Surrogate-model predictions

compound  space group  case  functional  remark  result
4H-SiC  P63mc  Ti on C's site next to interstitial Be  ML-predicted hybrid DFT (HSE06)  shallow levels aren't counted  (+/0) defect level above the top of the valence band 2.24 eV
m-hafnia  -  Sc at the Hf position next to the N interstitial  estimated hybrid DFT (HSE06)  shallow levels aren't counted  (2+/+) defect level above the top of the valence band 1.41 eV
hexagonal lanthana  P-3m1, #164  As at the La position next to the K interstitial  ML-estimated hybrid DFT (HSE06)  shallow levels aren't counted  (-/3-) defect level above the top of the valence band 4.24 eV
cubic Sc2O3  Ia-3  F on O's site next to La on Sc's site  estimated hybrid DFT (HSE06)  -  pairing energy for F_O′ + La_Sc′′ -> (F_O-La_Sc)′′′ (positive = bound) 0.74 eV
AlAs  F-43m  W migration by the vacancy mechanism, zinc-blende, on Al's site, paired with a vacancy of Al, charge 0  estimated DFT (r2SCAN)  -  migration barrier 2.18 eV
h-BN  P63/mmc  Mg on B's site next to W on B's site  ML-hybrid DFT (HSE06)  -  pairing energy for Mg_B′ + W_B^× -> (Mg_B-W_B)′ (positive = bound) 0.86 eV
CuAu-I ordered InGaAs2  -  Li at the In position next to Zn at the In position, ordered alloy  ML-estimated hybrid DFT (HSE06)  -  pairing energy for Fermi level at the conduction band minimum (positive = bound) -0.6 eV
HZO  Pc, #7  S at the O position next to the N interstitial, ordered alloy  surrogate hybrid DFT (HSE06)  -  pairing energy for Fermi level at the conduction band minimum (positive = bound) 0.47 eV
monoclinic gallium(III) oxide  -  N at the O position next to the K interstitial  ML-predicted hybrid DFT (HSE06)  shallow levels aren't counted  (+/0) defect level above the top of the valence band 1.93 eV
2H-aluminum nitride  -  S at the N position next to the Li interstitial  estimated hybrid DFT (HSE06)  shallow levels aren't counted  (2+/+) defect level above the top of the valence band 4.53 eV
zinc-blende cadmium telluride  F-43m, #216  C interstitial next to the H interstitial  estimated hybrid DFT (HSE06)  -  pairing energy for C_i^× + H_i^• + e⁻ -> (C_i-H_i)^× (positive = bound) 1.01 eV
cubic yttria  Ia-3, #206  C at the O position next to an Y vacancy  ML-estimated hybrid DFT (HSE06)  shallow levels aren't counted  (4-/5-) defect level above the top of the valence band 4.93 eV
ZnSe  F-43m  C migration by the interstitial mechanism, zinc-blende, charge +2  ML-DFT (r2SCAN)  -  migration barrier 0.81 eV
diamond cubic Si  Fd-3m  interstitial Cu next to interstitial Fe  estimated hybrid DFT (HSE06)  -  pairing energy for Fermi level in the middle of the gap (positive = bound) 0.15 eV
carbon  Fd-3m, #227  Cl at a substitutional site next to Pd at a substitutional site  ML-estimated hybrid DFT (HSE06)  -  pairing energy for Fermi level at the valence band maximum (positive = bound) 0.96 eV
disilicon dinitride oxide  Cmc21, #36  Cd interstitial migration, orthorhombic, 2+ charge state  ML-hybrid DFT (HSE06)  -  migration barrier 0.73 eV
zirconium dioxide  P21/c, #14  Cd interstitial migration, monoclinic, 2+ charge state  ML-predicted hybrid DFT (HSE06)  -  migration barrier 2.11 eV
rutile stannic oxide  P42/mnm, #136  F at the O position next to the N interstitial  surrogate hybrid DFT (HSE06)  shallow levels aren't counted  (2+/+) defect level above the top of the valence band 1.43 eV
rutile titania  P42/mnm, #136  Ti vacancy next to the Li interstitial  ML-estimated hybrid DFT (HSE06)  -  pairing energy for neutral defects (positive = bound) 2.81 eV
α-aluminum oxide  -  Be at the Al position next to the Cu interstitial  surrogate hybrid DFT (HSE06)  -  pairing energy for Be_Al^× + Cu_i^•• -> (Be_Al-Cu_i)^•• (positive = bound) 1.74 eV
wurtzite BeO  P63mc  Cd on Be's site next to interstitial vanadium (V, which isn't a vacancy)  surrogate hybrid DFT (HSE06)  -  pairing energy for Cd_Be^× + vanadium_i^× -> (Cd_Be-vanadium_i)^× (positive = bound) 1.12 eV
wurtzite gallium(III) nitride  -  Y at the Ga position next to the Ni interstitial  ML-hybrid DFT (HSE06)  -  pairing energy for Y_Ga^× + Ni_i^× -> (Y_Ga-Ni_i)^× (positive = bound) 0.21 eV
zinc-blende indium(III) phosphide  F-43m, #216  As at the In position next to Sb at the In position  ML-predicted hybrid DFT (HSE06)  -  pairing energy for As_In^× + Sb_In^• -> (As_In-Sb_In)^• (positive = bound) 0.28 eV
B1 magnesia  -  O vacancy next to an O vacancy  estimated hybrid DFT (HSE06)  shallow levels aren't counted  (+/0) defect level above the top of the valence band 3.91 eV